Q: What does ML-r2SCAN give for tetragonal CuGaSnS4 (No. 82) (at T = 300 K)?
A: The lattice thermal conductivity without isotope scattering is 8.9 W/mK.